Estimates, from a fitted model

Columns: ML-estimated Debye temperature [K]; ML-estimated bulk modulus K [GPa]; ML-estimated thermal conductivity [W/(m K)]; ML-estimated formation enthalpy [eV per atom]
NiBiPO | 214 64 11 -0.73
SmW<sub>2</sub>Si<sub>2</sub> | 352 160 14 -0.45
GdNi3C0.95B0.05 | 315 150 11 -0.38
ErAsS<sub>4</sub> | 252 43 2.2 -0.99
Eu<sub>2</sub>S<sub>3</sub> (No. 167) | 261 78 1.9 -2.18
Ba<sub>2</sub>GdNi<sub>2</sub> | 152 27 5.6 -0.13
YbIrSi<sub>3</sub> | 313 130 15 -0.75
La<sub>3</sub>Co<sub>4</sub>Te<sub>13</sub> | 211 54 2.4 -0.73
SrMg2P2 | 424 55 6.9 -1.13
V<sub>4.57</sub>Co<sub>0.2</sub>Te<sub>4</sub> (No. 87) | 244 55 2.5 -0.51
MoSb<sub>2</sub> | 301 120 7.6 -0.09
Ba0.89Rh0.8Ir3.2P12 | 410 160 8 -0.76
Ni<sub>5</sub>P<sub>5</sub>Sr<sub>4</sub> | 329 80 19 -0.94
Mo<sub>5</sub>PAl<sub>2</sub> (No. 140) | 439 230 14 -0.34
CdY<sub>2</sub>Au<sub>2</sub> | 198 90 15 -0.75
ZnPd7 | 281 180 53 -0.17
SrSbIr | 223 90 7.8 -0.71
Cu<sub>0.95</sub>Ni<sub>1.86</sub>Tl<sub>1.98</sub>In<sub>0.02</sub> | 205 90 29 0.04
ZrPd<sub>2</sub> | 239 150 18 -0.77
Ti<sub>4</sub>TlYb | 269 90 2.3 -0.19
Nb<sub>7</sub>Ir | 334 210 22 -0.20
YSbTe | 252 66 12 -1.27
TiSiNi<sub>2</sub> | 373 180 11 -0.66
Ag(NiSe)2 | 220 80 9 -0.26
Mo<sub>5</sub>P<sub>1.21</sub>B<sub>1.79</sub> | 488 280 23 -0.43
La<sub>3</sub>Ni<sub>2</sub>C<sub>2</sub>N<sub>3</sub> | 329 130 10 -0.92
KZnCl<sub>3</sub> | 200 17 0.9 -1.82
ErMn<sub>4</sub>Sb<sub>12</sub> | 258 65 2.6 -0.23
Sn<sub>0.927</sub>Ba<sub>0.103</sub>Te | 193 38 1.4 -0.44
Nb<sub>1.69</sub>Mn<sub>1.31</sub> (No. 194) | 397 180 15 -0.11
EuFeRh | 215 100 11 -0.34
Eu<sub>2</sub>Co<sub>17</sub> | 354 130 22 -0.04